Estimates, from a fitted model

compound | ML-estimated bulk modulus K [gigapascals]
GaSiMo | 168
Ta$_3$Zn$_{0.096}$Co$_{0.864}$S$_6$ | 91
P-3m1 Ba(NaO)2 | 58
K$_3$Al$_2$SbO$_6$ | 51
SmS$_{0.8}$O$_{0.2}$ | 69
EuFe$_4$Sb$_4$S | 68
Tl$_2$Ag$_2$Ge$_3$S$_8$ | 26.6
B$_{0.8}$C$_{0.2}$N$_{0.67}$ | 328
Cs$_3$Ga$_2$Br$_9$ | 10.3
Co$_{0.7}$Os$_{0.3}$ | 269
Al12Se | 73
Be$_3$P$_2$ | 98
Ho0.6Y0.4 | 41.0
LaIn$_4$PbIO$_8$ | 97
Fd-3m ErV2 | 91
CaCo$_{1.8}$Fe$_{0.2}$As$_2$ | 68
NaMn$_{0.1}$Sn$_{1.9}$O$_4$ | 120
VMoAu | 207
CaSm2Al2O7 | 173
SbTaCr$_2$O$_8$ | 195
BaYb$_2$Eu$_3$Cr$_3$Se$_{13}$ | 65
Pr3Co2O7 | 144
V$_{12}$O$_{28.9}$N$_{0.1}$ | 73
HoVS$_4$ | 61